A machine-learned model estimated all of the following values to approximate the stated functional; they are not calculations or measurements. Some random noise has been added.

Result for Zn substituting for Si at the SiGe(001) face beneath a layer of Ti2N (relaxed from COD 1100031) (remark: an idealized interface), ML-predicted r2SCAN level, interfacial segregation energy: -1.44 eV.
When a single Co interstitial sitting between the Rh film and the Si(001) surface (remark: an idealized interface) is treated with ML-predicted r2SCAN, the segregation energy (final minus initial energy as the dopant leaves the semiconductor interior for the best interface site) is -1.9 eV.
In the case of a defect pair in silicon with Zn occupying one Si site next to the Be-on-Si substitution, the defect-pair binding energy (all species neutral, positive for attraction) from ML-predicted HSE06 is about 1.36 eV.
For a system consisting of one H atom in an interstitial position trapped at the Zr monovacancy in Hf0.5Zr0.5O2 in hafnia's polar orthorhombic form, with Hf and Zr in alternate (001) planes, the ML-predicted HSE06 complex binding energy (sum of the two neutral formation energies minus that of the neutral pair) is about 4.81 eV.
Q: What is the ML-predicted r2SCAN+rVV10 work of separation for the Cu(001)/zircon-type HfSiO4(101) boundary decorated with S at an areal density of 5.2 nm^-2 (remark: this method failed a lab check: a work of adhesion's change between two substrates)? A: about 0.6 J/m2.
Turning to the Ag(001)/rock salt-type HfC(001) junction incorporating O at 12.1 atoms per nm² (remark: not checked against measurements), the ML-predicted r2SCAN work of separation (relaxed separated slabs minus the joined interface, per unit area, with the impurity on its preferred side) amounts to 0.9 J/m².
In this work, the film-substrate work of separation (including relaxation, with the impurity remaining on the surface where it is more stable) for a layer of TiN(001) on a substrate of Ti-ended aluminium diboride-type TiB2(0001) with 9.5 atoms/nm² of O sandwiched between them (remark: this method has passed no lab check, and failed one on pairs that react) at the ML-predicted r2SCAN+rVV10 level is 1.44 J/m².
Note that the ML-predicted r2SCAN relaxed work of adhesion for the Sr(111)-on-W-ended tungsten carbide-type WC(0001) interface carrying Ti at a coverage of 1.43 ML (remark: not checked against measurements) is 1.4 J/m2.
In the case of the first-neighbour pair formed by the V_Ga defect and substitutional Co on the Ga site in zinc-blende GaP, the neutral-pair binding energy from ML-predicted HSE06 is about 0.5 eV.
In this work, the segregation energy (minimum dopant energy over interface sites minus its energy within the semiconductor) for Bi at a site normally held by Si placed at the LaCu2-on-Si(111) interface (remark: an idealized interface) at the ML-predicted r2SCAN level is -1.2 eV.
Turning to a layer of K(110) on a substrate of calcium hexaboride-type LaB6(111) with 1.1e15 Zr atoms per square centimetre sandwiched between them (remark: not checked against measurements), the ML-predicted r2SCAN impurity-modified work of separation amounts to 0.7 J/m2.
With ML-predicted r2SCAN+rVV10, the relaxed work of separation (impurity left on the energetically preferred surface) for the Au(001)/Hf-ended orthorhombic perovskite-type SrHfO3(101) stack with an amount of S equivalent to 0.50 ML between the layers (remark: this method failed a lab check: a work of adhesion's change between two substrates) is 0.91 J/m².
According to ML-predicted r2SCAN+rVV10, the interfacial work of separation for the Ag(111)/ζ-Fe2N-type W2C(111) boundary decorated with 8.2e14 atoms/cm² of S (remark: this method has passed no lab check, and failed one on pairs that react) equals about 0.97 J/m2.
The ML-predicted HSE06 pairwise binding energy for the Mn_i defect and a single Zr interstitial in adjacent positions in the CeO2 lattice (remark: all defects neutral) is 0.6 eV.
Note on the first-neighbour pair formed by substitutional As and a substitutional Mo atom in Si: defect-pair binding energy (all species neutral, positive for attraction) with ML-predicted HSE06 is 1.60 eV.
ML-predicted HSE06 predicts the defect-defect binding energy for one Ca atom in place of a host Hf atom paired with Nb on the Hf sublattice at nearest-neighbour distance in monoclinic HfO2 (remark: all defects neutral) to be 5.04 eV.
